Surrogate-model predictions

Compound & Functional & Remark & Work of separation [J/m²] \\
\hline
hexagonal Ni3N (10-11) with a cubic LaMg (110) overlayer & surrogate r2SCAN+rVV10 & - & 3.47 \\
Fm-3m TbTe(100) on P4/mbm Ta3B2(110) & surrogate r2SCAN+rVV10 & - & 2.22 \\
rhombohedral Te4O9 (0001) with a hexagonal NbSi2 (0001) overlayer & surrogate r2SCAN+rVV10 & this method failed a lab check: work of separation & 1.72 \\
tetragonal BaMoO4 (001) with a tetragonal ScVO4 (101) overlayer & surrogate r2SCAN+rVV10 & - & 1.02 \\
hexagonal Tb (0001) with a cubic HfN (100) overlayer & surrogate r2SCAN+rVV10 & - & 2.62 \\
AlB2-type YSi2 (11-20) with an AlB2-type ThNi2 (0001) overlayer & surrogate r2SCAN+rVV10 & - & 3.79 \\
AlB2-type ThNi2 (10-11) with an orthorhombic Pt2Ge3 (100) overlayer & surrogate r2SCAN+rVV10 & - & 2.87 \\
Al(111) on In2O3(0001) (corundum structure) & surrogate r2SCAN+rVV10 & this method failed a lab check: a work of adhesion's change between two substrates & 2.53 \\
D88 Ti5Si3 (10-10) with a hexagonal YB2 (10-11) overlayer & surrogate r2SCAN+rVV10 & - & 3.35 \\
orthorhombic RuSb2 (010) with a monoclinic ZnV2O6 (001) overlayer & surrogate r2SCAN+rVV10 & - & 0.33 \\
W (110) on BiOCl (001) & surrogate r2SCAN+rVV10 & this method failed a lab check: a work of adhesion's change between two substrates & 0.6 \\
cubic ScNiBi (110) with a cubic ZnS (110) overlayer & surrogate r2SCAN+rVV10 & - & 0.98 \\
Co(0001) on NiGe(011) (MnP structure) & surrogate r2SCAN+rVV10 & this method has passed no lab check, and failed one on pairs that react & 2.96 \\
cubic SnF3 (110) with an orthorhombic SrGd2O4 (001) overlayer & surrogate r2SCAN+rVV10 & - & 1.24 \\
trigonal CaCd2As2 (0001) with a hexagonal TaB2 (10-11) overlayer & surrogate r2SCAN+rVV10 & this method failed a lab check: work of separation & 1.2 \\
P-AuBr (001) with a hexagonal Ta2AlC (0001) overlayer & surrogate r2SCAN+rVV10 & this method failed a lab check: work of separation & 1.84 \\
orthorhombic Zr3AlN (001) with a face-centered cubic Ag (100) overlayer & surrogate r2SCAN+rVV10 & - & 2.56 \\
CsCl-type PrHg (111) with a tetragonal MnPd (001) overlayer & surrogate r2SCAN+rVV10 & - & 2.74 \\
orthorhombic RuP2 (001) with a hexagonal WC (11-20) overlayer & surrogate r2SCAN+rVV10 & this method failed a lab check: work of separation & 4.42 \\
cubic Mo3Ge (100) with a cubic Laves phase NdPt2 (100) overlayer & surrogate r2SCAN+rVV10 & - & 3.61 \\
Rh (111) on Mo2N (001) & surrogate r2SCAN+rVV10 & this method has passed no lab check, and failed one on pairs that react & 4.15 \\
L12 NbIr3 (100) with a hexagonal WN (0001) overlayer & surrogate r2SCAN+rVV10 & - & 6.48 \\
hexagonal Hf (0001) with an orthorhombic NiGe (001) overlayer & surrogate r2SCAN+rVV10 & - & 4.09 \\
chalcopyrite CuBS2 (101) with a fcc Pd (110) overlayer & surrogate r2SCAN+rVV10 & this method failed a lab check: work of separation & 2.44 \\
Fm-3m Cu(100) on I4/mcm Nb5Si3(100) & surrogate r2SCAN+rVV10 & - & 3.64 \\
Pm-3m TiIr3(110) on F-43m ScPdSb(100) & surrogate r2SCAN+rVV10 & this method failed a lab check: work of separation & 3.33 \\
I4/mmm Sr4As2O(001) on R-3m B(01-12) & surrogate r2SCAN+rVV10 & - & 2.01 \\
Zn (0001) on Ta2O5 (111) & surrogate r2SCAN+rVV10 & this method failed a lab check: a work of adhesion's change between two substrates & 0.41 \\
R-3m PtCoO2(0001) on F-43m InP(111)B & surrogate r2SCAN+rVV10 & this method failed a lab check: work of separation & 4.05 \\
rhombohedral CuAlO2 (01-12) with a tetragonal Mn2Au (110) overlayer & surrogate r2SCAN+rVV10 & this method failed a lab check: work of separation & 1.03 \\
P6422 TaSi2(0001) on Pm-3m CsAu(110) & surrogate r2SCAN+rVV10 & this method failed a lab check: work of separation & 1.14 \\
orthorhombic Ag3Sn (100) with an orthorhombic TiGe2 (111) overlayer & surrogate r2SCAN+rVV10 & - & 1.2 \\